Estimates, from a fitted model

For each compound: ML-estimated formation enthalpy [eV/at.]; ML-estimated mean atomic volume [Å³/atom]
NiO<sub>2</sub>Sn -1.34 13.9
Na<sub>2</sub>H<sub>2</sub>SO<sub>5</sub> -1.72 11.4
In5O6 -1.73 14.1
MoCl<sub>6</sub> (molybdenum chloride) -0.88 26
Cs<sub>2</sub>KNdCl<sub>6</sub> (cesium potassium neodymium chloride) -2.48 36
H<sub>5</sub>BrF<sub>2</sub> -0.87 13.1
intermetallic CaZn -0.24 26
BaEuGe<sub>2</sub> (barium europium germanide) -0.76 30